Estimates for ideal, clean interfaces

rhombohedral AlF3 (01-12) with a tetragonal ZrSiS (001) overlayer by ML-estimated r2SCAN+rVV10 (remark: this method failed a lab check: work of separation) => W_sep 0.45 J/m^2
hexagonal Hf (10-11) with a delafossite PtCoO2 (01-12) overlayer by ML-estimated r2SCAN+rVV10 => W_sep 4.69 J/m^2
β-Ta2N (0001) with a trigonal Ta2C (0001) overlayer by ML-estimated r2SCAN+rVV10 => W_sep 6.5 J/m^2
orthorhombic SrRuO3 (010) with a tetragonal CoPt (001) overlayer by ML-estimated r2SCAN+rVV10 => W_sep 3.4 J/m^2
cubic Rb2Te (110) with an orthorhombic Ca2Si (011) overlayer by ML-estimated r2SCAN+rVV10 => W_sep 0.53 J/m^2
hexagonal Cd (10-10) with a monoclinic NbSb2 (20-1) overlayer by ML-estimated r2SCAN+rVV10 => W_sep 1.12 J/m^2
β-BeO2H2 (101) with a cubic Ir (111) overlayer by ML-estimated r2SCAN+rVV10 (remark: this method failed a lab check: work of separation) => W_sep 0.69 J/m^2
I4/mcm Hf2Si(211) on I4/mcm Cr5B3(101) by ML-estimated r2SCAN+rVV10 => W_sep 5.05 J/m^2